Machine-learning estimates, not calculations

Compound; Method; Remark; Result
XeF₄(102̄) covered by WSe₂(0001); ML-r2SCAN+rVV10; -; work of separation (WoS) 0.2 J m⁻²
Ta(110) on a Mo-ended SrMoO₃(001) substrate; ML-r2SCAN+rVV10; this method has passed no lab check, and failed one on pairs that react; interfacial cleavage energy 3.68 J m⁻²
cubic CdSe(110) covered by Nb₅B₆(010); ML-r2SCAN+rVV10; this method failed a lab check: work of separation; work of separation (WoS) 2.3 J m⁻²
TiCoSb(100) covered by LiCl(100); ML-r2SCAN+rVV10; -; work of separation (WoS) 0.55 J m⁻²
GaP(111)A covered by Ga(001); ML-r2SCAN+rVV10; this method failed a lab check: work of separation; work of separation (WoS) 1.39 J m⁻²
TaSe₃(001) covered by Mo₃B₂(201); ML-r2SCAN+rVV10; -; work of separation (WoS) 1.69 J m⁻²
hexagonal MoTe₂(0001) covered by Al₂TiO₅(010); ML-r2SCAN+rVV10; -; work of separation (WoS) 0.36 J m⁻²
LiTa₃O₈(110) covered by Na₃OCl(110); ML-r2SCAN+rVV10; -; work of separation (WoS) 0.63 J m⁻²
PbTe(100) covered by W₂B(101); ML-r2SCAN+rVV10; this method failed a lab check: work of separation; work of separation (WoS) 2.02 J m⁻²
Sr₂TiO₄(110) covered by Ac(100); ML-r2SCAN+rVV10; this method failed a lab check: work of separation; work of separation (WoS) 1.24 J m⁻²
I4/mcm CuAl2(211) on I4/mcm Ta2B(211); ML-r2SCAN+rVV10; -; work of separation (WoS) 3.99 J m⁻²
P6/mmm ScB2(10-11) on I4/mmm NbPd3(101); ML-r2SCAN+rVV10; -; work of separation (WoS) 3.97 J m⁻²